Surrogate-model predictions

According to ML-estimated r2SCAN+rVV10, Sn(110)/MoC(11-20) has a work per unit area to separate the interface into two free surfaces of 2.32 J/m^2. At the ML-estimated r2SCAN+rVV10 level, Ba2NF(0001)/CuGaSe2(110) shows a work per unit area to separate the interface into two free surfaces of 0.59 J/m^2. At the ML-estimated r2SCAN+rVV10 level, Ca4As2O(101)/CaCl2(100) shows a work per unit area to separate the interface into two free surfaces of 0.58 J/m^2. According to ML-estimated r2SCAN+rVV10, Na2O(110) covered by Ga(010) (remark: this method failed a lab check: a work of adhesion's change between two substrates) has a reversible work per unit area to separate the interface into two free surfaces of 1.21 J/m^2. At the ML-estimated r2SCAN+rVV10 level, TiTe2(0001)/AuSn(10-10) shows a work per unit area to separate the interface into two free surfaces of 0.54 J/m^2. According to ML-estimated r2SCAN+rVV10, LaInO3(001)/PtP2(110) has a work per unit area to separate the interface into two free surfaces of 1.63 J/m^2. At the ML-estimated r2SCAN+rVV10 level, hexagonal NbN(10-10)/ThN(100) shows a work per unit area to separate the interface into two free surfaces of 2.64 J/m^2. According to ML-estimated r2SCAN+rVV10, Pm-3m HfRu(110) on Fd-3m Si(110) (remark: this method failed a lab check: work of separation) has a work per unit area to separate the interface into two free surfaces of 3.9 J/m^2. According to ML-estimated r2SCAN+rVV10, Ta-terminated Ta2N(10−11) covered by NiAl(110) (remark: this method has passed no lab check, and failed one on pairs that react) has a reversible work per unit area to separate the interface into two free surfaces of 3.97 J/m^2. At the ML-estimated r2SCAN+rVV10 level, Pnma FeB(001) on Pm-3m LaZn(110) shows a work per unit area to separate the interface into two free surfaces of 2.86 J/m^2. According to ML-estimated r2SCAN+rVV10, P6/mmm MgB2(0001) on Fm-3m Au(111) has a work per unit area to separate the interface into two free surfaces of 2.81 J/m^2. At the ML-estimated r2SCAN+rVV10 level, P6222 NbSi2(10-11) on P63/mmc Co(10-10) shows a work per unit area to separate the interface into two free surfaces of 4.34 J/m^2. According to ML-estimated r2SCAN+rVV10, As2SO6(001)/Te(10-10) has a work per unit area to separate the interface into two free surfaces of 0.21 J/m^2. At the ML-estimated r2SCAN+rVV10 level, AlF3(10-14)/SrGa4O7(001) shows a work per unit area to separate the interface into two free surfaces of 1.62 J/m^2. At the ML-estimated r2SCAN+rVV10 level, P63/mmc MnSb(10-10) on Pa-3 PdAs2(110) shows a work per unit area to separate the interface into two free surfaces of 1.69 J/m^2. According to ML-estimated r2SCAN+rVV10, SrHg(100)/PdAs2(110) has a work per unit area to separate the interface into two free surfaces of 2.07 J/m^2.